W44Ir33Fe23 glass (at.%) | ML-r2SCAN meta-GGA (remark: a learned potential made the glass; the modulus is about 15% above a fully relaxed glass's) | Young modulus: 198 GPa
mercury aluminum selenide (Hg3Al2Se6) (space group R3), temperature: 300 | ML-r2SCAN+rVV10 | average lattice thermal conductivity κL at 300 K without isotope scattering (Boltzmann transport equation, r2SCAN): 0.50 W/(m K)
La12Co6Pt intermetallic (space group Im-3) | ML-r2SCAN meta-GGA | shear modulus μ: 11.4 GPa
Dy6Hf23 intermetallic (space group Fm-3m), (100)-oriented surface | ML-r2SCAN meta-GGA | NH3 adsorption energy (r2SCAN): -1.32 eV
interface of β-AlSc0.5Ga0.5O3 with β-Al1.5In0.5O3, strained to β-Al1.25In0.5Ga0.25O3 (010) | an ML model of a dielectric-dependent hybrid+SOC (remark: this method failed a lab check) | CBM of the second layer relative to the first layer: -0.70 eV
Ag(001)/LaPO4(001) (monazite type) interface | ML-r2SCAN+rVV10 with HSE06 band edges | Ec − EF at the interface: 3.07 eV
thulium tantalum boride (TmTaB4) (space group P6/mmm), (11-20)-oriented surface | ML-r2SCAN meta-GGA | E_vac − EF: 3.97 eV
Al2VGa2CuO9 (space group P-1) | ML-r2SCAN meta-GGA | optical dielectric constant: 4.91